Estimates, from a fitted model

# ML-estimated E_g [eV]; ML-estimated modulus of rigidity [GPa]; ML-estimated thermal expansion coefficient [ppm/°C]; ML-estimated volume per atom [Å^3]
HgCl0.95Br0.05: 3.34 7.6 62.1 27.5
PtBiS2Br: 1.16 17.6 15.0 23.4
Cu0.9S0.1ZrN2: 1.43 82 7.8 11.62
Sr0.3Ca1.7ZnN2: 1.85 46.4 12.6 16.64
K6Na3Y3H2I20: 3.62 6.2 35.8 39.7
Ti0.05Ca0.95Sb2O6 (P-31m): 3.96 54 8.6 13.22
Ba3.2Sr0.8LiGa5Se12: 2.69 18.6 12.7 27.5
TiTl0.96Cu0.04Se2: 0.60 19.8 18.0 23.6
AgPt2S3: 0.92 25.3 7.9 18.64
AgAl0.9Ga0.1Te2: 2.10 16.9 7.4 29.6
KV2Cl3O13: 2.83 12.5 34.1 14.95
GdBiP2O8: 5.05 47.7 9.0 12.89
Zn2Ge0.03Si0.97 (Fm-3m): 0.96 47.9 14.4 17.25
Ba0.85Hg0.15Cu2GeSe4: 1.78 22.8 12.1 24.6
Sr3LaV3O12: 3.27 35.9 8.4 14.62
AlTlS2: 2.74 16.3 12.0 24.1
Ba2GaGe2BiO9: 3.63 35.4 9.9 15.80
InB5O10Ag0.3H1.7: 4.42 51 10.0 9.07
Ce2Cu2S5: 1.31 32.6 12.8 20.2
NaGaSnS4: 2.78 10.8 15.0 25.2
Rb0.25K0.75F: 10.20 15.6 32.3 20.0
NaTiBi3SO6: 2.20 34.2 13.9 15.61
Li3Ca3Dy2Sb9S21: 1.60 21.0 16.2 23.4
KInO2: 3.81 53 13.7 14.34